README: all listed values are machine-learned estimates of what the stated method would give and should not be cited as calculations or measurements. Some random noise has been added.

ML-predicted r²SCAN+rVV10 interfacial work of separation for TiN (001) on rutile-type TiO$_2$ (100) with Mn at 7.4 atoms per nm² trapped beneath the film (remark: this method failed a lab check: a work of adhesion's change between two substrates): 1.9 J m⁻².
Checked the ML-predicted r2SCAN interfacial work of separation (both surfaces relaxed, impurity retained by the one that binds it more strongly) for a layer of Tl (0001) on a substrate of Ti-terminated Ti$_2$AlC (0001) with an amount of N equivalent to 0.71 ML sandwiched between them (remark: not checked against measurements) and got 0.8 J m⁻².
Using ML-predicted r²SCAN+rVV10, we find that the impurity-modified work of separation for the Mo (110)/LaScO$_3$ (010) stack with C at 4.6 atoms per nm² between the layers (remark: this method failed a lab check: a work of adhesion's change between two substrates) is 1.5 J m⁻².
Within the ML-predicted r2SCAN approximation, the relaxed work of separation for Nb (110) on LaScO$_3$ (010) with C at 12.2 atoms per nm² trapped beneath the film (remark: not checked against measurements) takes the value about 1.9 J m⁻².
Within the ML-predicted r²SCAN+rVV10 approximation, the interfacial work of separation (both surfaces relaxed, impurity retained by the one that binds it more strongly) for Ta$_2$C (0001) coated with Ir (111), with S at 1.7 atoms per nm² at the boundary (remark: this method has passed no lab check, and failed one on pairs that react) takes the value 4.8 J m⁻².
